Y₂Mg₃Pd₄ (P-3m1) was studied in ML-DFT-r2SCAN, where its ΔEf equals -0.69 eV atom⁻¹.